Ac2 C3 N6 (C2/c, No. 15); ML-r2SCAN; elastic shear modulus: 29.4 GPa